Formula, Symmetry, Functional, Product of bulk resistivity and mean free path (ρ_0λ) along the optimal axis [×10⁻¹⁶ Ω m²]
SnPd6Ba2Sb, C2/m, ML-r2SCAN meta-GGA, 22.7
Au5Zn2BSi2, P4/mbm, ML-r2SCAN meta-GGA, 13.2
Os3Ru2LiB9, P-62m, ML-r2SCAN meta-GGA, 10.7
Ho5Sb3, P63/mcm, ML-r2SCAN+rVV10, 17.0
Ga2PdBi, Pmma, ML-r2SCAN meta-GGA, 11.2
W3Ir2Al9TaSc3, P1, ML-r2SCAN meta-GGA, 18.9
Al6MoNb, P4/mmm, ML-r2SCAN meta-GGA, 29.9
Sc2Y4La, P1, ML-r2SCAN meta-GGA, 28.6
Ti12Ir3As, Pmmm, ML-r2SCAN meta-GGA, 18.3
Rh3ZrSb2, P4/mmm, ML-r2SCAN meta-GGA, 13.2
Ca2MnIr3O12, R-3m, ML-r2SCAN meta-GGA, 39.4
Pd5Ti3, Cmmm, ML-r2SCAN meta-GGA, 14.4
Sc8SCu2, C2/m, ML-r2SCAN meta-GGA, 30.2
In6YbTb, P-1, ML-r2SCAN meta-GGA, 14.6
Fe5La2Si4, Fmmm, ML-r2SCAN meta-GGA, 31.0
CoPt3La, I4mm, ML-r2SCAN meta-GGA, 17.1
Sn3Hf2Sb, I41/amd, ML-r2SCAN meta-GGA, 20.0
Pb2ZnHf4C2, Cc, ML-r2SCAN meta-GGA, 14.4
Ba6RhGa2Pt, R3, ML-r2SCAN meta-GGA, 47.3
AlCuZr5Te2, Cmc21, ML-r2SCAN+rVV10, 13.8
AuPt2Y3, P21/m, ML-r2SCAN meta-GGA, 15.7
BiPt2S3, P-3m1, ML-r2SCAN meta-GGA, 21.6
Ni4Sr, I4/m, ML-r2SCAN meta-GGA, 13.6
ZnW4Ti5, P4/mmm, ML-r2SCAN meta-GGA, 5.61
Y2Zn5Al, Cmcm, ML-r2SCAN meta-GGA, 13.8
AgScZrTiTe6, P1, ML-r2SCAN meta-GGA, 161
Bi4AgRh3Ca2, P-4m2, ML-r2SCAN+rVV10, 13.4
Cu7MgTh8Sb16, P-4m2, ML-r2SCAN meta-GGA, 22.3
Ge4NiSi, P4/mcc, ML-r2SCAN meta-GGA, 12.3
NiSn2AgAl4, R-3m, ML-r2SCAN meta-GGA, 12.3
Rh3Tm2Ge5, C2/c, ML-r2SCAN meta-GGA, 23.9
ZnZr5As3, Ama2, ML-r2SCAN meta-GGA, 20.8